Task: estimate the ML-r2SCAN+U result for MoInBaF6 (P-3).
Answer: Weiss constant θ 3 K